GeGa2S4 (2L) / ML-r2SCAN+rVV10 (remark: this method failed a lab check) / W_sep 0.310 J m⁻²